At the ML model of the study of a defect (r2SCAN, against HSE06's band edges) level, a Nb-on-Li antisite (Nb_Li) in Li2NpNbO6 (R3) (remark: further charges may be stable) shows an energy of formation of the defect with the Fermi energy at the gap centre, in the growth limit that favours it of -0.47 eV.
At the ML-DFT (r2SCAN) level, Y6P2Se3S (C2/m) shows a formation enthalpy of -2.10 eV/atom.
According to ML-DFT (r2SCAN), Na7Mo6W6S16(11-20) (R3m) has an E_surf of 0.75 J/m2.
According to ML-r2SCAN+rVV10 with HSE06 band edges, Zn on Mg's site in Ca2MgAs2 (Cmc21) (in the growth that favours it most) (remark: further charges may be stable) has a formation energy with the Fermi level at midgap of 0.14 eV.
At the ML-r2SCAN+rVV10 with HSE06 band edges level, the Zr5Ge3(0001) (P63/mcm)/Ga2O3(100) (C2/m) contact (remark: this method failed a lab check) shows an n-type barrier height of 0.03 eV.
According to ML-DFT (r2SCAN), Mo2GaC (C2/m) has a ρ(300 K) of 38.1 μΩ·cm.
According to ML-DFT (r2SCAN), a Gd5Si3 contact to Ga2AsSb(110) has an areal energy density of the interface of -0.81 J/m2.
At the ML-r2SCAN+rVV10 level, the (100) surface of C4H6O7Yb (P21) (from the bulk band edges) shows an ionisation energy of 6.91 eV.
According to an ML model of a dielectric-dependent hybrid + SOC, the NaSbO3–Ba0.5Sr0.5Zr0.75Sn0.25O3 heterointerface, pseudomorphic on SrHf0.25Ti0.75O3(001) (remark: this method failed a lab check) has a valence band step from Ba0.5Sr0.5Zr0.75Sn0.25O3 to NaSbO3 of -0.28 eV.
At the ML-DFT (r2SCAN) level, LiY4NpPbO11 (Pc) (300 K) shows an isotope-pure lattice thermal conductivity (LTC) of 2.02 W/m·K.
At the ML-DFT (r2SCAN) level, Nb5V2 (I4/mmm) shows a shear modulus μ of 34.1 GPa.
At the ML-r2SCAN+U level, TiMn2SnMoO10 (P21) (remark: without LO-TO splitting) shows an ω_max(Γ) of 812 cm-1.
According to ML-r2SCAN+rVV10, a Sb2Te(0001) (P-3m1)/Dy2O2Te(103) (I4/mmm) junction (remark: this method failed a lab check) has an interfacial work of separation of 0.48 J/m2.
According to ML-r2SCAN+rVV10, InAtBr2 (C2/m) has an average electron effective mass of 0.42 m0.
According to ML-DFT (r2SCAN), Sc2Zn5Co4Rh(201) (C2/m) has a workfunction of 4.09 eV.
At the ML model of the study of adsorption in HSE06 (starting from r2SCAN's structures) level, the (10-10) surface of Sc2AsAu (P63/mmc) shows an energy of oxygen adsorption with the Heyd–Scuseria–Ernzerhof (HSE06) functional of -1.92 eV.
At the ML-hybrid DFT (HSE06) level, N on O's site in ZnAs2O4 (P21/c) (remark: further charges may be stable) shows a transition level ε(0/−1) measured from the VBM of 1.73 eV.
According to ML-DFT (r2SCAN), BeZnSn2As4 (Pnma) (remark: without LO-TO splitting) has an ω_max(Γ) of 525 cm-1.
According to ML-DFT (r2SCAN), Sc2Pd4Al3(101) (Cmce) has an E_surf of 1.50 J/m2.
At the ML-r2SCAN+rVV10 level, Tl2Cd(CO3)2 (P2/m) shows an estimated band gap of 3.24 eV.
At the ML-r2SCAN on a learned potential's paths level, B migration by the vacancy mechanism in B4C (P1) (path: the easiest) shows an activation barrier for hopping of 1.53 eV.
At the ML-DFT (r2SCAN) level, La3Sc3Ti (C2/m) shows a shear modulus μ of 19.7 GPa.
At the ML-HSEsol level, thulium(III) sulfide (P2/m) shows a high-frequency dielectric constant of 5.80.
According to ML-DFT (r2SCAN), Hf3Al8FeCo8W3 (P21/m) has an unscreened plasma frequency of 1.83 eV.
At the ML-r2SCAN with HSE06 band edges level, ScGa2 on Si(110), with segregated S (remark: this method failed a lab check) shows an n-type barrier height of 0.33 eV.
At the ML-DFT (r2SCAN) level, BaScSb2 (P21/c) shows a compression modulus of 37.8 GPa.
At the ML-r2SCAN+rVV10 level, Sn(100)/1L MoTe2 shows an ideal work of separation (unrelaxed) of 0.42 J/m2.
At the ML-DFT (PBEsol) level, YLu7Zn7Pd (Pm-3m) shows a ρ(300 K) of 28.6 μΩ·cm.
At the ML-DFT (r2SCAN) level, sodium triniobate (Cmcm) shows a static k value of 16.2.
According to ML-r2SCAN+rVV10, a-Si33.9Ba2.2O51.8N12.1 (remark: a learned potential made the glass) has a modulus of elasticity of 87 GPa.
According to ML-r2SCAN+rVV10 with HSE06 band edges, the Pb(110) (Fm-3m)/B6P(10-11) (R-3m) contact (remark: this method failed a lab check) has an n-type barrier height of 1.69 eV.
At the ML-r2SCAN+D3 level, a-GaGeS (atomic ratio Ga:Ge:S = 34:17:49) (remark: a learned potential made the glass) shows a formation energy of -0.48 eV/atom.